Estimates, from a fitted model

Each compound, then its ML-estimated fundamental gap [eV]
Mo0.9W0.1S2 | 1.9
PbCuSeF | 1.6
Si1.5Ge1.5N4 | 4.4
Y4AsClF8 | 3.6
BaNd0.3Pr1.7CuO5 | 2.0
FeV2O6 | 1.4
LiGd(Te2O5)2 | 3.9
TiKS2 | 1.1
Nd0.6Pr0.4ScO3 | 5.4
Sr2SnBr2I4 | 2.7
CrVI5O16 | 2.2
FeO0.04I1.96 | 4.5
Sr1.99Ca0.01NiWO6 (space group I4/m, #87) | 3.2
Na0.8Li0.2YO3 | 4.4
LiCu3VSe4 (space group P-43m, #215) | 1.5
NdFeO2 | 1.4